ML-DFT (r2SCAN) gives Ga0.29In0.29Zn0.22Sn0.2O1.49 glass (remark: a learned potential made the glass) a dielectric constant κ (static) of 14.

ML-DFT (r2SCAN) predicts that amorphous In70Cu20Zn10 oxide (remark: a learned potential made the glass) has a dielectric constant κ (static) of 16.

ML-r2SCAN+rVV10 predicts that (FH4)2(F2H6)(SO4)2 in P-1 has a ΔE_f of -1.2 eV atom⁻¹.

ML-DD-RSH-CAM predicts that the Y_Hf defect in Hf3GeO8 in P-43m (remark: further charges may be stable) has a (0/-1) charge transition level above the VBM of 1.4 eV.

ML-DFT (r2SCAN) gives the a-Al2O3–GaLa interface, interfacial oxygen 4.5 nm⁻² (remark: a learned potential made the glass; this method failed a lab check) a gate electrode EWF of 3.3 eV.

ML-DFT (r2SCAN) gives YbZr4Co6Ni3Ru2 in P1 a plasma frequency of 2.1 eV.

ML-DFT (r2SCAN) predicts that NaGe2I4Br in Cmcm has a bulk modulus B of 13 GPa.

ML-DFT (r2SCAN) predicts that amorphous SiO2/HfO2 with an oxide layer of 50% Ra and 50% Th (remark: a learned potential made the glass; this method failed a lab check; the HfO2 is largely crystalline) has a change in threshold voltage of -0.79 V.

ML-DFT-PBEsol gives ScVMo2C3 in Pmma a predicted energy gap of 0.0 eV.

ML-r2SCAN with HSE06 band edges gives the Au3Cu/InGaAs2 (001) contact (remark: this method failed a lab check) a Schottky barrier height for electrons of 0.1 eV.

ML-HSEsol gives K2BaTi2SnO8 in Pnn2 a predicted energy gap of 4.5 eV.

ML-DD-r2SCANH with spin-orbit coupling gives Ag2SbAsSeS3 in P1 a predicted energy gap of 1.6 eV.